Q: What does ML-r2SCAN give for CrZn4 (I4/m)?
A: The Poisson's ratio is 0.311.

Q: What does ML-r²SCAN+rVV10 give for monoclinic Li$_{6}$NaRbSi$_{8}$O$_{20}$ (C2/m, No. 12)?
A: The Poisson's ratio is 0.237.

Task: estimate the ML-r2SCAN result for MgMnCo6 (P4/mmm).
Answer: Poisson's ratio 0.290

Q: What does ML-r2SCAN give for Nb6InAl (Pm-3)?
A: The Poisson's ratio is 0.400.

Task: estimate the ML-r2SCAN result for monoclinic Ag$_{6}$ScGeB$_{3}$O$_{11}$ (P2/c, No. 13).
Answer: Poisson's ratio 0.377

Task: estimate the ML-r2SCAN result for tetragonal ZnCaLi$_{2}$SrGeO$_{8}$ (I$\bar{4}$, No. 82).
Answer: Poisson's ratio 0.320

Task: estimate the ML-r2SCAN result for tetragonal AgBS$_{2}$ (I$\bar{4}$2d, No. 122).
Answer: Poisson's ratio 0.348

Task: estimate the ML-r2SCAN result for orthorhombic Zn$_{8}$PdZr$_{3}$ (Pmmm, No. 47).
Answer: Poisson's ratio 0.280

Task: estimate the ML-r2SCAN result for tetragonal IrY$_{2}$O$_{5}$ (I4/m, No. 87).
Answer: Poisson's ratio 0.315

Task: estimate the ML-r2SCAN result for rhombohedral NiNO$_{3}$ (R$\bar{3}$c, No. 167).
Answer: Poisson's ratio 0.290

Task: estimate the ML-r2SCAN result for tetragonal Ga$_{6}$CuLa (P4/mmm, No. 123).
Answer: Poisson's ratio 0.290

Task: estimate the ML-r²SCAN+U result for CsCeMo2O8 (P-1).
Answer: Poisson's ratio 0.283

Q: What does ML-r2SCAN give for trigonal MnInPt$_{4}$Ca$_{2}$ (P$\bar{3}$m1, No. 164)?
A: The Poisson's ratio is 0.330.

Task: estimate the ML-r2SCAN result for orthorhombic PtRhZrFe (Pmmm, No. 47).
Answer: Poisson's ratio 0.318

Task: estimate the ML-r2SCAN result for orthorhombic CrAgO$_{4}$ (Cmcm, No. 63).
Answer: Poisson's ratio 0.324

Q: What does ML-r2SCAN give for orthorhombic YSeNi$_{2}$Rb (Imm2, No. 44)?
A: The Poisson's ratio is 0.302.

Q: What does ML-r2SCAN give for tetragonal IrHf$_{2}$C (I$\bar{4}$m2, No. 119)?
A: The Poisson's ratio is 0.311.

Task: estimate the ML-r2SCAN result for cubic Ga$_{4}$PtRhBa$_{2}$ (Im$\bar{3}$m, No. 229).
Answer: Poisson's ratio 0.302

Q: What does ML-r2SCAN give for monoclinic Pb$_{4}$Mn$_{4}$W (C2/m, No. 12)?
A: The Poisson's ratio is 0.318.

Task: estimate the ML-r2SCAN result for tetragonal In$_{5}$Cu (I4/mcm, No. 140).
Answer: Poisson's ratio 0.377

Task: estimate the ML-r2SCAN result for trigonal SnMgSeO$_{6}$ (P321, No. 150).
Answer: Poisson's ratio 0.281

Task: estimate the ML-r²SCAN+rVV10 result for trigonal ZnPtSr$_{2}$ (P$\bar{3}$, No. 147).
Answer: Poisson's ratio 0.309

Q: What does ML-r²SCAN+U give for monoclinic NiMgP$_{4}$O$_{12}$ (C2/c, No. 15)?
A: The Poisson's ratio is 0.228.

Q: What does ML-r2SCAN give for tetragonal Cu$_{2}$Ta$_{2}$KS$_{5}$O$_{2}$ (P4/nmm, No. 129)?
A: The Poisson's ratio is 0.290.

Q: What does ML-r²SCAN+rVV10 give for InSnGeTe4 (P63/m)?
A: The Poisson's ratio is 0.299.

Task: estimate the ML-r²SCAN+U result for hexagonal MoCr$_{2}$Ba$_{3}$O$_{9}$ (P6$_{3}$/mmc, No. 194).
Answer: Poisson's ratio 0.247

Task: estimate the ML-r2SCAN result for Ca4Al (I4/m).
Answer: Poisson's ratio 0.234

Q: What does ML-r2SCAN give for cubic V$_{3}$BAu (Pm$\bar{3}$m, No. 221)?
A: The Poisson's ratio is 0.233.

Q: What does ML-r2SCAN give for Yb2Ni7 (R-3m)?
A: The Poisson's ratio is 0.300.

Q: What does ML-r²SCAN+rVV10 give for Sr8CuTe8Pt7 (P21/c)?
A: The Poisson's ratio is 0.316.

Task: estimate the ML-r2SCAN result for monoclinic ZrTh$_{3}$N$_{2}$ (C2/m, No. 12).
Answer: Poisson's ratio 0.302

Task: estimate the ML-r2SCAN result for tetragonal GaTaMn (P4/nmm, No. 129).
Answer: Poisson's ratio 0.267